Machine-learning estimates, not calculations

At the ML-estimated HSE06 level, Si on the O sublattice and a single Br atom replacing O on neighbouring sites in argutite (GeO2) (remark: shallow levels aren't counted) shows a (+7/+5) level measured from the valence band maximum of 0.63 eV.

At the ML-estimated HSE06 level, one N atom in an interstitial position next to Be at a site normally held by Al in alpha-Al2O3 (R-3c) (remark: shallow levels aren't counted) shows a E(0/-1) − E_VBM of 3.63 eV.

At the surrogate HSE06 level, Al in place of one C atom next to a Re atom occupying a C site in diamond (remark: shallow levels aren't counted) shows a transition level above valence band (+1/0) of 3.5 eV.

At the estimated HSE06 level, a complex of Ca at a Si site and an extra, interstitial F atom in silicon (remark: shallow levels aren't counted) shows a thermodynamic 0/-1 level above the valence band of 0.67 eV.

According to surrogate HSE06, copper in place of one boron atom beside aluminum at a boron site in zinc-blende BAs (remark: shallow levels aren't counted) has a ε(+1/0) above the valence band maximum of 0.07 eV.

According to surrogate HSE06, a Fe interstitial beside a V_Cd vacancy in zinc-blende CdTe (F-43m) (remark: shallow levels aren't counted) has a E(+2/+1) − E_VBM of 0.08 eV.

According to ML-estimated HSE06, an extra, interstitial O atom beside a Cd_Ga substitution in β-Ga2O3 (remark: shallow levels aren't counted) has a transition level above valence band (+1/0) of 0.74 eV.

According to estimated HSE06, the nearest-neighbour configuration of substitutional C on the O site and Sr at a site normally held by Zn in wurtzite ZnO (remark: shallow levels aren't counted) has an energy of the +1/0 transition above the valence band top of 1.36 eV.

At the ML-estimated HSE06 level, the nearest-neighbour pair of the Ni_i defect and substitutional Al on the La site in hexagonal La2O3 (remark: shallow levels aren't counted) shows a transition level above valence band (+2/+1) of 2.32 eV.

According to surrogate HSE06, a Ca atom occupying an Al site paired with substitutional Sc on the Al sublattice in wurtzite AlN (remark: shallow levels aren't counted) has a E(0/-1) − E_VBM of 1.08 eV.

According to ML-predicted HSE06, the nearest-neighbour configuration of one Na atom in an interstitial position and the W-on-Ga substitution in wurtzite GaN (P63mc) (remark: shallow levels aren't counted) has a position of the +1/0 level above the VBM of 3 eV.

According to ML-estimated HSE06, one Hf atom in place of a host Sn atom and Te occupying one O site side by side in litharge-type SnO (remark: shallow levels aren't counted) has a ε(+1/0) − E_V of 0.15 eV.

According to ML-HSE06, the W_Hf substitutional defect in the first coordination shell of one Li atom in an interstitial position in monoclinic HfO2 (remark: shallow levels aren't counted) has a -2/-3 ionization level above the VBM of 5.55 eV.

According to ML-HSE06, the Na_Si substitutional defect immediately neighbouring Ga occupying one Si site in α-quartz SiO2 (remark: shallow levels aren't counted) has a thermodynamic charge transition level (+1/0) from the valence band of 1.45 eV.

At the ML-estimated HSE06 level, Ta at a Ce site beside a Li atom occupying a Ce site in fluorite CeO2 (remark: shallow levels aren't counted) shows a location of ε(+1/0) above the valence band edge of 0.91 eV.

At the ML-predicted HSE06 level, In replacing a Zr atom next to La in place of one Zr atom in HfZrO4 (Pc) (an ordered alloy) (remark: shallow levels aren't counted) shows a thermodynamic charge transition level (0/-2) from the valence band of 1.21 eV.

According to estimated HSE06, Ga on the Ti site paired with an extra, interstitial Cl atom in anatase (TiO2) (remark: shallow levels aren't counted) has a -1/-2 ionization level above the VBM of 3.4 eV.

At the ML-HSE06 level, a complex of one P atom in place of a host O atom and the Zn_Cu substitutional defect at nearest-neighbour separation in cuprite Cu2O (remark: shallow levels aren't counted) shows a position of the +1/0 level above the VBM of 0.14 eV.

At the ML-HSE06 level, C on O's site next to F on O's site in cubic Sc2O3 (Ia-3) (remark: shallow levels aren't counted) shows a (0/-1) level measured from the valence band maximum of 3.08 eV.

At the estimated HSE06 level, Lu on Mo's site next to a vacancy of Mo in 2H-MoS2 (P63/mmc) (remark: shallow levels aren't counted) shows a 0/-1 level, VBM-referenced of 0.08 eV.

According to estimated HSE06, Ag on W's site next to Cl on Se's site in 2H-WSe2 (P63/mmc) (remark: shallow levels aren't counted) has a location of ε(-1/-2) above the valence band edge of 1.1 eV.

According to surrogate HSE06, B on Ge's site next to Pd on Si's site in zinc-blende SiGe (F-43m) (an ordered alloy) (remark: shallow levels aren't counted) has an energy of the 0/-1 transition above the valence band top of 0.41 eV.

According to estimated HSE06, a nearest-neighbor pair of tungsten on the zirconium site and chlorine replacing an oxygen atom in monoclinic ZrO2 (P21/c) (remark: shallow levels aren't counted) has a transition level above valence band (-1/-2) of 5 eV.

According to surrogate HSE06, the nearest-neighbour configuration of Cd at a site normally held by B and a single Cl atom replacing N in h-BN (P63/mmc) (remark: shallow levels aren't counted) has a position of the +1/0 level above the VBM of 4.6 eV.